Estimates only: a machine-learned model predicted what each named method would give, and no value below is a calculation or measurement. Some random noise has been added.

With ML-r2SCAN, the segregation energy (energy change on moving the dopant from inside the semiconductor to its most stable interface site) for the Zn_Ge substitutional defect at an interface site in the Ti5Ge3/Ge(001) stack (remark: an idealized interface) is -1.00 eV.
Entry for Cr substituting for Si and an interstitial Na atom in adjacent positions in the SiGe lattice: ML-HSE06 defect-pair binding energy (all species neutral, positive for attraction) = 1.3 eV.
The binding energy (energy released when two neutral defects form a neutral pair) for a single Ba atom replacing Si adjacent to substitutional S on the Si site in Si, according to ML-HSE06, is 3.2 eV.
For reference, the ML-HSE06 pair binding energy for one F atom in place of a host As atom and a single F interstitial in adjacent positions in the GaAs (F-43m) lattice (remark: all defects neutral) is 3.1 eV.
Method: ML-r2SCAN+rVV10; property: film-substrate work of separation (including relaxation, with the impurity remaining on the surface where it is more stable); structure: the Cu(111)-on-Pd2Si(10-11) (Fe2P structure) interface carrying Si at 3/4 monolayer coverage (remark: this method has passed no lab check, and failed one on pairs that react); value: 2.2 J/m2.
Our ML-HSE06 estimate of the pair binding energy (neutral charge states, negative if unbound) for a single Ga vacancy paired with a single C interstitial at nearest-neighbour distance in GaSb is about 2.7 eV.
With the ML-r2SCAN functional, the relaxed work of adhesion for Co(0001) deposited over N impurities at 1.0e15 cm⁻² on Ti-ended Mn5Si3-type Ti5Si3(0001) (remark: not checked against measurements) works out to 2.8 J/m².
[ML-HSE06] The neutral binding energy (referenced to the two isolated neutral defects, positive if pairing is favoured) for the Al interstitial as a nearest neighbour of substitutional La in silicon is about 3.0 eV.
